| crystal | symmetry | system | method | remark | result |
|---|---|---|---|---|---|
| Ba$_2$NbAl$_6$Ag$_5$ | P31m, trigonal | (10$\bar{1}$1) surface | ML-r²SCAN | - | work function 3.4 eV |
| trigonal Se(10$\bar{1}$0) grown on trigonal Mg$_3$Sb$_2$(0001) | - | - | ML-r2SCAN+rVV10 | this method failed a lab check | work of separation 0.6 J/m² |
| Si$_2$Se$_3$ | R$\bar{3}$m, rhombohedral | - | ML-r2SCAN+rVV10, from the Fermi surface | - | mean plasma frequency 3.5 eV |
| hexagonal NiSb(0001)/orthorhombic Si$_2$CN$_4$(100) | - | - | ML-r2SCAN+rVV10 with HSE06 band edges | this method failed a lab check | electron barrier 3.3 eV |
| monoclinic Cu2ZnGeS4 | Pc | (010) facet | an ML model of the study of adsorption in HSE06+D4 (starting from r2SCAN's structures) | - | adsorption energy of S by HSE06+D4 0.8 eV |
| C2/m As2Te3(100) on R-3c Al2O3(01-12) | - | - | ML-r2SCAN+rVV10 | this method failed a lab check | work of separation 0.4 J/m² |
| Ga$_4$BaSe$_7$ | Pmn2$_1$, orthorhombic | gallium-on-barium antisite | ML-HSE06 | further charges may be stable | transition level above valence band (0/-1) 1.1 eV |
| Ti$_7$GeO$_{16}$ | P$\bar{4}$, tetragonal | calculated at 300 K | ML-r²SCAN | - | isotopically pure lattice thermal conductivity 3 W/(m K) |